Estimated by a model fitted to DFT

## P4̄m2 Ga₂AsP (100) [zincblende (110)] deposited on F4̄3m InSb (100)
surrogate r2SCAN+rVV10 results
W_sep: 0.65 J m⁻²

## Pnma PtSi(011) on Fm-3m PaAs(100)
surrogate r2SCAN+rVV10 results
W_sep: 2.03 J m⁻²

## Cmcm Ta₃N₅ (001) deposited on R3̄m NaTmS₂ (0001)
surrogate r2SCAN+rVV10 results
W_sep: 1.08 J m⁻²

## P63/mcm Zr5Al3C(10-10) on Pm-3m HfIr3(100)
surrogate r2SCAN+rVV10 results
W_sep: 5.89 J m⁻²